monoclinic C₁₂H₈O₂ (space group P2₁/c) / ML-r2SCAN+rVV10 / me*: 4.0 m_0
rhombohedral Ba₃MgPtO₆ (space group R3̄c) / ML-r2SCAN / me*: 6.0 m_0